Surrogate-model predictions

Substitutional S on the C sublattice paired with Sn in place of one Si atom in 4H-SiC was studied in surrogate HSE06, where its Fermi-level-dependent binding energy at mid-gap equals -0.14 eV. Interstitial Hf next to interstitial Li in baddeleyite-type HfO2 was studied in surrogate HSE06 (remark: shallow levels aren't counted), where its charge transition level (+1/0) below the conduction band minimum equals 0.78 eV. Mg in interstitial configuration [+2] in tetragonal ZrO2 was studied in ML-r2SCAN, where its activation energy for migration equals 2.06 eV.